# Machine-learning estimates (not first-principles results)

ML-DFT-r2SCAN gives the trigonal ScInN (11-20) surface (P3m1) a surface energy of 1.0 J m-2.

ML-DFT-r2SCAN predicts that a dilute Sn solute in Y (Fm-3m) has a dissolution energy from the elemental solute of -1.8 eV.

ML-DFT-r2SCAN predicts that amorphous Si55Y45 oxide (remark: a learned potential made the glass) has an energy of formation of -3.3 eV/atom.

ML-r²SCAN with hybrid band edges predicts that the a-V₀.₅Si₀.₅O₁.₆₄N₀.₄₁/GaN heterojunction (remark: a learned potential made the glass; this method failed a lab check) has an electron barrier height of 1.4 eV.

ML-r²SCAN+U predicts that neutral v_K in monoclinic KRaUO₄ (Pm) (K-rich regime) has a formation energy E_f of 2.5 eV.

ML-DFT-HSE06 gives Si₀.₆₁Sr₀.₂₉Ta₀.₁Ox glass (remark: a learned potential made the glass) an estimated bandgap energy with band tails included of 5.3 eV.

ML-DFT-HSE06 predicts that Ba4Al6O13 (R32) has an estimated VBM–CBM gap of 5.1 eV.

ML-r²SCAN with HSE06 band edges predicts that ZrW₂ on CdZnTe₂ (110) (remark: this method failed a lab check) has an electron Schottky barrier of 0.4 eV.